Crystal & Symmetry & Method & Zero-point energy [meV per atom] \\
\hline
ZrAu$_3$ & I4/mmm, No. 139 & ML-r²SCAN & 19.3 \\
BaAsS4 & P-1 & ML-r²SCAN+rVV10 & 36.8 \\